Estimates for ideal, clean interfaces

{"compound": "cubic YH2(111)/CsCl-type YAg(111) interface", "method": "surrogate r2SCAN+rVV10", "work of separation [J/m²]": 1.47}
{"compound": "body-centered cubic Na(100)/MAX-phase V2GaC(0001) interface", "method": "surrogate r2SCAN+rVV10", "work of separation [J/m²]": 1.4}
{"compound": "hexagonal LaCu2(0001)/cubic BP(111)A interface", "method": "surrogate r2SCAN+rVV10", "remark": "this method failed a lab check: work of separation", "work of separation [J/m²]": 2.3}
{"compound": "cubic YH2(110)/hexagonal Ti2GaC(0001) interface", "method": "surrogate r2SCAN+rVV10", "work of separation [J/m²]": 1.99}
{"compound": "TiN(001)/MoB2(01−12)", "method": "surrogate r2SCAN+rVV10", "remark": "this method has passed no lab check, and failed one on pairs that react", "work of separation [J/m²]": 2.09}
{"compound": "hexagonal TaB2(10-11)/rock-salt NiO(100) interface", "method": "surrogate r2SCAN+rVV10", "remark": "this method failed a lab check: work of separation", "work of separation [J/m²]": 1.43}
{"compound": "P63mc CdS(10-10) on P63mc AlN(10-10)", "method": "surrogate r2SCAN+rVV10", "work of separation [J/m²]": 1.01}
{"compound": "Ia-3 Lu2O3(100) on Pnma LaBO3(101)", "method": "surrogate r2SCAN+rVV10", "work of separation [J/m²]": 1.88}
{"compound": "trigonal Ta2C(0001)/bct In(001) interface", "method": "surrogate r2SCAN+rVV10", "work of separation [J/m²]": 3}
{"compound": "I4/mcm CoSn2(101) on Pmn21 AgCd2GaS4(010)", "method": "surrogate r2SCAN+rVV10", "remark": "this method failed a lab check: work of separation", "work of separation [J/m²]": 0.73}
{"compound": "antifluorite Ir2P(110)/tetragonal CdZnTe2(100) [zincblende (110)] interface", "method": "surrogate r2SCAN+rVV10", "remark": "this method failed a lab check: work of separation", "work of separation [J/m²]": 1.52}
{"compound": "β-Co(111)/tetragonal Sr2Nb5O9(001) interface", "method": "surrogate r2SCAN+rVV10", "work of separation [J/m²]": 1.92}